ML estimates (not simulated directly):

When Li8NpV7Te2S14 (No. 14) is calculated with ML-r2SCAN shifted to the HSE06 gap, the predicted onset above band gap is 0.068 eV.
We ran ML-r2SCAN+rVV10 shifted to the HSE06 gap on C15H8BrNS2 (No. 2) and found that its predicted onset above band gap is 0.054 eV.
We ran ML-r2SCAN shifted to the HSE06 gap on Ca5N2Se2 (No. 12) and found that its predicted onset above band gap is 0.268 eV.
When RbPr3InCBr11 (No. 1) is calculated with ML-r2SCAN+rVV10 shifted to the HSE06 gap (remark: 4f levels left out), the predicted onset above band gap is 0.073 eV.
We ran ML-r2SCAN shifted to the HSE06 gap on LiTiPbO5 (P21) and found that its predicted onset above band gap is 0.181 eV.
When K2CdAg4S4 (No. 72) is calculated with ML-r2SCAN shifted to the HSE06 gap, the predicted onset above band gap is 0.211 eV.
When ZrAsO4 (No. 99) is calculated with ML-r2SCAN shifted to the HSE06 gap, the predicted onset above band gap is 0.336 eV.
When K3Mg2MnF9 (No. 164) is calculated with ML-r2SCAN+U shifted to the HSE06 gap, the predicted onset above band gap is 1.979 eV.